Rough figures, taken from calculations and perturbed at random.

For the association energy (positive if bound) for La(Zr) (q = 0) + Y(Zr) (q = 0) -> (La(Zr)-Y(Zr)) (q = 0) for the La-Y pair (La(Zr)–Y(Zr)) in zircon-type ZrSiO4, the approximate hybrid DFT (HSE06) value is about -0.3 eV.
For the metastable (+/2+) double donor level above the valence band for the N-P pair (N(C)–P(Si)) in 4H-SiC (P63mc, #186), the approximate hybrid DFT (HSE06) value is about 2.12 eV.
With approximate hybrid DFT (HSE06), the barrier to long-range migration in three dimensions for C migration by the vacancy mechanism in ZrSiO4 (I41/amd, zircon-type, on O's site, paired with a vacancy of O, charge -2) is about 4.01 eV.
Approximate hybrid DFT (HSE06) puts the E(solute at interface) − E(solute in bulk GaAs) for Bi replacing As at the interface between AlAs and the GaAs(001) substrate (1.56×10¹⁴/cm²) at about -0.01 eV.
For interstitial Li in monoclinic HfO2 (P21/c), the metastable (0/+) donor level above the valence band expected from approximate PBE0 is 6.00 eV.
Here the association energy (positive if bound) for neutral defects for B on Si's site next to S on Si's site in diamond cubic Si (Fd-3m) is given by approximate hybrid DFT (HSE06) as about 1.23 eV.
Applied to the vacancy-Li pair (V(Ge)–Li(i)) in Ge (remark: the atom fills the vacancy), approximate hybrid DFT (HSE06) gives the association energy (positive if bound) for neutral defects as 1.3 eV.
Evaluating the partitioning energy (bulk In0.5Ga0.5P minus bulk GaAs) for interfacial C occupying As or P lattice sites in the In0.5Ga0.5P/GaAs(001) heterostructure (1.56×10¹⁴/cm²) with approximate hybrid DFT (HSE06) gives 0.17 eV.
Modelling interstitial B (B(i)) diffusion in ordered zinc blende In0.5Ga0.5As (q = +1) with approximate DFT (r2SCAN), one finds that the energy barrier for migration within the (0 0 1) plane is about 1.24 eV.
What does approximate HSE06 with spin–orbit coupling give for the conduction band offset E_c(second layer) − E_c(first layer) of the junction between AlAsP (50% P) and ZnS, coherently strained to (110)-oriented GaP0.9375Sb0.0625 (remark: this method failed a lab check: barrier for electrons)? 0.45 eV.
The table lists the approximate hybrid DFT (HSE06) E(solute at interface) − E(solute in bulk In0.5Al0.5P) for Te replacing P at the interface between In0.5Al0.5P and the In0.5Ga0.5P(001) substrate (1.55×10¹⁴/cm²) as -0.04 eV.
We consider interstitial As (As(i)) diffusion in β-Ga2O3 (q = +5) (remark: r2SCAN's barrier changed by +0.31 eV from the smaller supercell to the larger, so it may not be converged in the cell's size; In r2SCAN a form with the displaced host atom further from the guest, or the host further rearranged, lies up to 0.4 eV below the lowest compact form), for which the approximate DFT (r2SCAN) upper bound on the 3D migration barrier is 2.55 eV.
Approximate hybrid DFT (HSE06) association energy (positive if bound) for Mg(Ga) (q = -1) + V(Ga) (q = -3) -> (Mg(Ga)-V(Ga)) (q = -4) for the Mg-vacancy pair (Mg(Ga)–V(Ga)) in GaAs (remark: Mg_Ga–v_Ga can rearrange into a lower defect; v_Ga can rearrange into a lower defect): -0.53 eV.
For Al on Sn's site next to In on Sn's site in rutile SnO2 (P42/mnm), we find the approximate hybrid DFT (HSE06) (-/0) acceptor level below the conduction band to be about 1.9 eV.
Property: metastable (3-/2-) triple acceptor level above the valence band; system: the Ga-vacancy pair (Ga(Mg)–V(Mg)) in MgO; approximate hybrid DFT (HSE06) value: 5.78 eV.
Our approximate PBE0 estimate of the (4-/3-) transition level above the valence band for the Ga-Ti pair (Ga(Hf)–Ti(Hf)) in ordered Hf0.5Zr0.5O2 (Pc, #7, ordered alloy) (remark: some electrons of Ga_Hf–Ti_Hf(-4) may be the host's own; the host may rearrange around Ga_Hf–Ti_Hf(-4)) is about 5.76 eV.
[approximate DFT (r2SCAN)] The (2-/-) double acceptor level above the valence band for the Ga-Mg pair (Ga(As)–Mg(Ga)) in GaAs is about 1.12 eV.
